Machine-learning estimates, not calculations

With ML-predicted HSE, we obtain for the O-La pair (O_{i}–La_{Zr}) in monoclinic zirconium(IV) oxide (P21/c, no. 14) a binding energy Eb (neutral defects, > 0 is attractive) of 1.01 eV.
Calculations on the Na-B pair (Na_{Si}–B_{Si}) in Si (elemental silicon) with ML-estimated HSE yield a binding energy Eb (B_{Si}^1- + Na_{Si}^1- -> (B_{Si}–Na_{Si})^2-, > 0 is attractive) of 0.14 eV.